# ML estimates for materials that may not exist (not first-principles results)

melt-quenched amorphous Si0.46Sr0.4Mg0.14O1.46 / ML-r2SCAN (remark: a learned potential made the glass) / energy of formation: -3.12 eV atom⁻¹
melt-quenched amorphous S0.51As0.21Si0.15Te0.13 / ML-r2SCAN+D3 (remark: a learned potential made the glass) / energy of formation: -0.28 eV atom⁻¹
melt-quenched amorphous Si0.41Sr0.34Ti0.25O1.66 / ML-r2SCAN (remark: a learned potential made the glass) / energy of formation: -3.16 eV atom⁻¹
melt-quenched amorphous Te0.46Se0.29Ga0.16Si0.09 / ML-r2SCAN+D3 (remark: a learned potential made the glass) / energy of formation: -0.20 eV atom⁻¹
amorphous Ge41Ga15S20Te24 / ML-r2SCAN+D3 (remark: a learned potential made the glass) / energy of formation: -0.13 eV atom⁻¹
melt-quenched amorphous Se0.65Te0.24As0.11 / ML-r2SCAN+D3 (remark: a learned potential made the glass) / energy of formation: 0.07 eV atom⁻¹
melt-quenched amorphous silicon aluminum oxynitride (Si0.52Al0.48O0.955N0.537) / ML-r2SCAN (remark: a learned potential made the glass) / energy of formation: -2.26 eV atom⁻¹
melt-quenched amorphous silicon scandium strontium oxynitride (Si0.85Sc0.14Sr0.01ON0.613) / ML-r2SCAN (remark: a learned potential made the glass) / energy of formation: -2.22 eV atom⁻¹
amorphous Si14Ge7S79 / ML-r2SCAN+D3 (remark: a learned potential made the glass) / energy of formation: -0.29 eV atom⁻¹
melt-quenched amorphous silicon aluminum yttrium oxynitride (Si0.7Al0.24Y0.06O1.255N0.396) / ML-r2SCAN (remark: a learned potential made the glass) / energy of formation: -2.49 eV atom⁻¹
melt-quenched amorphous aluminum silicon oxynitride (Al0.54Si0.46O1.483N0.165) / ML-r2SCAN (remark: a learned potential made the glass) / energy of formation: -2.79 eV atom⁻¹
amorphous Si63Y32Sr5 oxide / ML-r2SCAN (remark: a learned potential made the glass) / energy of formation: -3.23 eV atom⁻¹